Surrogate-model predictions

formula & symmetry & system & theory & remark & result \\
\hline
3C-SiC & - & 1NN complex of a single Se atom replacing Si with Cl on the C sublattice & surrogate HSE06 & shallow levels aren't counted & +1/0 charge-state transition energy above the VBM 2.1 eV \\
cubic BN & - & interstitial Co atom paired with C on the N sublattice at nearest-neighbour distance & estimated HSE06 & - & binding energy (positive if they attract) (C_N(-1) + Co_i(+2) → C_N–Co_i(+1)) 2.62 eV \\
α-Al2O3 & - & In_Al substitutional defect and W substituting for Al on neighbouring sites & estimated HSE06 & shallow levels aren't counted & E(+2/+1) − E_VBM 3.39 eV \\
alpha-quartz SiO2 & P3221 & extra Cu atom between lattice sites directly beside a single B atom replacing Si & ML-HSE06 & shallow levels aren't counted & ε(+1/0) − E_V 2.74 eV \\
HfZrO4 & Pc & Te occupying one O site in the first coordination shell of Ta on the Zr sublattice, an ordered alloy & ML-predicted HSE06 & - & binding energy of the -5 complex 0.7 eV \\
SnO2 & P42/mnm & Ta migration by the interstitial mechanism, rutile, charge +1 & surrogate r2SCAN & - & kinetic barrier to long-range diffusion 1.45 eV \\
sinoite (Si2N2O) & - & C on Si's site next to Nb on Si's site & estimated HSE06 & - & energy released by the reaction C_Si(-1) + Nb_Si(-1) → C_Si–Nb_Si(-2) 0.83 eV \\
CuAu-I ordered InGaAs2 & P-4m2 & nearest-neighbour pair of the Zr_Ga substitutional defect and the C-on-In substitution, an ordered alloy & ML-HSE06 & - & binding energy (positive if they attract) (C_In(+1) + Zr_Ga(+1) → C_In–Zr_Ga(+2)) 0.01 eV \\
wurtzite AlN & P63mc & Ti_Al substitutional defect adjacent to C substituting for Al & surrogate HSE06 & shallow levels aren't counted & ε(+2/+1) referenced to the valence band edge 3.08 eV \\
silicon & - & first-neighbour pair formed by the N-on-Si substitution and substitutional Mg on the Si site & ML-estimated HSE06 & shallow levels aren't counted & ε(+1/0) referenced to the valence band edge 0.13 eV \\
rock-salt MgO & - & interstitial Cl directly beside an interstitial Cu atom & estimated HSE06 & - & binding energy (positive if they attract) (Cl_i(0) + Cu_i(+1) → Cl_i–Cu_i(+1)) 0.54 eV \\
zinc-blende InP & - & one Cl atom in an interstitial position with S on the P sublattice as its nearest neighbour & surrogate HSE06 & shallow levels aren't counted & ε(+2/0) − E_V 0.46 eV \\
β-Si3N4 & - & Mn_i defect directly beside Al occupying one Si site & ML-estimated HSE06 & - & binding energy associated with Al_Si(-1) + Mn_i(0) → Al_Si–Mn_i(-1) 0.19 eV \\
quartz-type GeO2 & - & Ga_Ge-Te_O pair & ML-estimated HSE06 & shallow levels aren't counted & ε(+3/+2) measured down from the conduction band edge 4.2 eV \\
monoclinic ZrO2 & P21/c & beryllium atom at an interstitial site next to an extra, interstitial hydrogen atom & estimated HSE06 & shallow levels aren't counted & ε(+3/+1) referenced to the valence band edge 3.25 eV \\
zinc-blende CdTe & F-43m & Ca substituting for Cd next to an empty Te lattice site & surrogate HSE06 & shallow levels aren't counted & ε(+2/0) above the valence band maximum 1.04 eV \\